Approximate values from a learned model for real and hypothetical materials (not simulated directly):

Task: estimate the ML-r2SCAN+rVV10 result for gallium silicon titanium oxide glass (Si/(Ga+Si+Ti) = 0.24, Ti/(Ga+Si+Ti) = 0.06) (remark: a learned potential made the glass).
Answer: tensile modulus 93 GPa

Q: What does ML-r2SCAN+rVV10 with HSE06 band edges give for Fd-3m LaPt2(111) on P21/m Zn3Mo2O9(001) (remark: this method failed a lab check)?
A: The n-type barrier height is 0.8 eV.